ML-GGA-PBEsol predicts that orthorhombic Ba4La9Ag6P11 (Fmmm, orthorhombic) has a ΔHf of -1.08 eV atom⁻¹.
ML-PBEsol with spin–orbit coupling predicts that tetragonal TiCoPb (P4/mbm, tetragonal) has an electrical resistivity at 300 K of 78 micro-ohm cm.
an ML model of the study of adsorption in HSE06 (starting from r²SCAN's structures) predicts that the (1 1 2) facet of tetragonal La8Zr2TiGe4Sb3 (P-4m2, tetragonal) has a HSE06 adsorption energy of H of -1.15 eV.
ML-r²SCAN gives a Ga/AlGaSb2(001) Schottky contact a γ_int of 0.55 J m⁻².
ML-r²SCAN+rVV10 predicts that orthorhombic RbAl7O2N6 (Amm2, orthorhombic) has a CBM effective mass of 0.44 m_0.
ML-r²SCAN predicts that Zr3Mn3BeSi5 (I4/m) has a ΔHf of -0.63 eV atom⁻¹.
ML-r²SCAN gives amorphous SiO2/HfO2 with an oxide layer of 50% Al and 50% Na (remark: a learned potential made the glass; this method failed a lab check; the HfO2 is largely crystalline) a Vt shift of -0.846 V.
ML-r²SCAN gives rhombohedral ReTaO6 (R-3, rhombohedral) a ΔHf of -2.25 eV atom⁻¹.
ML-r²SCAN+rVV10 gives the CoSi2(111)–MoS2 monolayer interface an energy per unit area to separate the interface into unrelaxed slabs of 0.37 J m⁻².
ML-r²SCAN with HSE06's shift predicts that Zr0.39Ti0.34La0.27O1.865 glass (remark: a learned potential made the glass; this method failed a lab check) has a predicted Tauc gap of 4.50 eV.
ML-r²SCAN+rVV10 with HSE06 band edges gives a tetragonal CdZnTe2(100) [zincblende (110)]/rhombohedral KPrS2(10-14) heterostructure (remark: 4f levels left out) a ΔEv (CdZnTe2 relative to KPrS2) of 1.23 eV.
ML-r²SCAN gives a neutral In vacancy in MgPdIn4 (I4/mcm) (In-rich) a formation energy E_f of 0.68 eV.
ML-HSE predicts that cubic TiB (Fm-3m, cubic) has a predicted band-gap energy of 0.00 eV.
ML-r²SCAN predicts that tetragonal AgCuBr2 (P-4m2, tetragonal) has a compression modulus of 38.1 GPa.
ML-HSE predicts that Ta4Zn2Ni3Pt2S20 (C2) has a predicted band-gap energy of 0.79 eV.
ML-r²SCAN predicts that a neutral Mn vacancy in Mn3Cr2Ge (C2/m) (Mn-rich) has a formation energy E_f of 0.97 eV.
ML-r²SCAN with HSE06 band edges gives a TiNi/6H-SiC(0001) Schottky contact (remark: this method failed a lab check) a barrier height ΦBn of 0.83 eV.
ML-r²SCAN+rVV10 with HSE06 band edges predicts that an orthorhombic Cr3C2(001)/tetragonal SnO2(101) stack, coincidence cell 2 (remark: this method failed a lab check) has a barrier height ΦBn of -0.20 eV.
ML-r²SCAN gives tetragonal Hg3Cu2Fe2O5S2 (I4/mmm, tetragonal) a shear modulus of elasticity of 25.2 GPa.
ML-r²SCAN, quasi-harmonic to first order gives Eu4RuPd (Pmc21) an αV/3 at room temperature (r2SCAN) of 13.8 10⁻⁶/K.
ML-r²SCAN gives the (1 1 0) facet of tetragonal ZrGa2Ag (I-4m2, tetragonal) a ΔE_H* (r2SCAN) of -0.36 eV.
ML-HSE gives tetragonal SnSb5Te4 (I4/mmm, tetragonal) (remark: without LO-TO splitting) a highest optical phonon frequency at Γ of 150 1/cm.
ML-HSE gives Na2TiF6 (P42/mnm) a predicted band-gap energy of 7.05 eV.
ML-r²SCAN+rVV10 with HSE06 band edges predicts that Fe at the Sn position in tetragonal Zn2SnSe4 (I-4, tetragonal) (remark: further charges may be stable) has an acceptor ionization energy (-/0) of 0.61 eV.